Within ML-r2SCAN with HSE06 band edges, a Si monovacancy in MgSiSb2 in I-42d (at the chemical potential limit most favorable to the defect) (remark: further charges may be stable) is found to have a ΔH_f (E_F = E_VBM + E_g/2) of 1.73 eV.

Within ML-r2SCAN, the (001) facet of NaBe4H5(BH4)4 in P4/nmm is found to have a γ_surf of 0.05 J m-2.